Wherever a method is named below, the value is a machine-learned estimate of what it would give, not a calculation or measurement. Some random noise has been added.

Note on Pd(001) on C-ended WC(0001) (tungsten carbide structure) with 1 ML of O between them (remark: not checked against measurements): relaxed separation energy per unit area with surrogate r2SCAN is 0.6 J/m².
Evaluating the binding energy (drop in energy from two distant neutral defects to one neutral pair) for As substituting for Si adjacent to interstitial Li in Si with surrogate HSE06 gives 0.45 eV.
Property: total binding energy (energy released on assembling the neutral cluster from isolated neutral defects); system: a vacancy with one C and one B on neighbouring lattice sites in silicon; surrogate HSE06 value: about 1.3 eV.
At the surrogate HSE06 level, the association energy (energy released on pairing, with all species neutral) for the nearest-neighbour configuration of the Mn_i defect and the O_Ge substitutional defect in germanium is 2.7 eV.
For Cr(110) on rock salt-type NbN(110) with B at 4.2 atoms per nm² between them (remark: not checked against measurements), the surrogate r2SCAN interfacial work of separation is 4.4 J/m².
The binding energy (cost of moving the two defects far apart, all species neutral) for Si substituting for Ga and substitutional Y on the Ga site in adjacent positions in the GaAs lattice, according to surrogate HSE06, is 0.2 eV.
Evaluating the bulk-to-interface segregation energy for interstitial Cl at the Si(111) face beneath a layer of Lu (remark: an idealized interface) with surrogate r2SCAN gives about -5.45 eV.
In surrogate r2SCAN+rVV10, the relaxed work of separation associated with a layer of NiAl(110) on a substrate of anti-rutile-type Ti2N(110) with Cr at an areal density of 4.8 nm^-2 sandwiched between them (remark: this method has passed no lab check, and failed one on pairs that react) is 3.74 J/m².
If you need the pair binding energy (neutral charge states, negative if unbound) for the nearest-neighbour pair of Fe at a site normally held by W and N at a site normally held by S in monolayer WS2, surrogate HSE06 gives 0.8 eV.
Using surrogate HSE06, we find that the pairwise binding energy for a defect pair in monolayer WS2 with the Si-on-S substitution next to a vacant W site (remark: all defects neutral) is 2.5 eV.
Q: What is the surrogate HSE06 interstitial trapping energy for a single Cu interstitial added to a vacant site bordered by four Se in substitutional positions in germanium (remark: all defects neutral)? A: 1.5 eV.
If you need the association energy (energy released on pairing, with all species neutral) for a defect pair in SiGe with the Mg-on-Si substitution next to interstitial Zr, surrogate HSE06 gives 1.9 eV.
Modelling monolayer MoS2 with a single Pt adatom sitting right next to one N atom in place of a host S atom with surrogate HSE06, one finds that the pair binding energy (energy of the isolated neutral defects minus that of the neutral pair) is 2.4 eV.
With surrogate HSE06, the pairwise binding energy for one W atom in place of a host Cu atom and substitutional Ga on the Cu site side by side in Cu2O (remark: all defects neutral) is about 1.88 eV.
Method: surrogate HSE06; property: binding energy (drop in energy from two distant neutral defects to one neutral pair); structure: a complex of one Mo atom in an interstitial position and one Sb atom in place of a host O atom at nearest-neighbour separation in rutile TiO2; value: about 1.29 eV.
For Ge containing Ta occupying one Ge site and the Zr interstitial as nearest neighbours (remark: all defects neutral), surrogate HSE06 gives the pair binding energy as about 1.4 eV.
